Within ML-r2SCAN+rVV10, C13H17N5OSe2Zn (P-1) is found to have an estimated band gap of 2.95 eV.
Within ML-DFT (r2SCAN), ordered Ba0.25Ca0.75O (Pm-3m) is found to have an electron effective mass of 0.57 m_e.
Within ML-DFT (r2SCAN), the (101) surface of LaGaMoO6 (P21/m) (from the bulk band edges) is found to have an ionization potential of 7.47 eV.
Within ML-DFT (r2SCAN), AuAsO2 (C2) is found to have a static dielectric constant of 7.6.